LaGeBr [No. 12] | ML-r2SCAN+rVV10 | heat of formation -1.54 eV/atom